formula	symmetry	system	method	remark	result
In3GaTe4	No. 121	-	ML-r2SCAN+rVV10, from the Fermi surface	-	⟨ħω_p⟩ 0.31 eV
MgAg7Ga2Sn2	No. 65	neutral Ga vacancy (VGa), Ga-rich regime	ML-DFT (r2SCAN)	-	E_form 0.35 eV
RhTaO4	No. 113	C substituting for O (CO)	ML-r2SCAN with HSE06 band edges	further charges may be stable	(-1/0) charge transition level above the VBM 1.58 eV
CsCoSnO4	No. 14	-	ML-DFT (r2SCAN)	-	εs 10.0
niobium-germanium (100)/rhombohedral barium titanate (11-20) Schottky contact	-	-	ML-r2SCAN+rVV10 with HSE06 band edges	this method failed a lab check	φBn 0.20 eV
Na3RbK4Br8	No. 11	-	ML-r2SCAN+rVV10	-	effective mass of electrons 0.39 mₑ
Cs2K4Pd3N6	No. 157	-	ML-DFT (r2SCAN)	-	isotopically pure average lattice thermal conductivity at 300 K (r2SCAN, BTE) 1.58 W/(m·K)
diiridium phosphide (100)/Cu2HgSiTe4 (001) Schottky contact	-	-	ML-r2SCAN+rVV10 with HSE06 band edges	this method failed a lab check	φBn 0.30 eV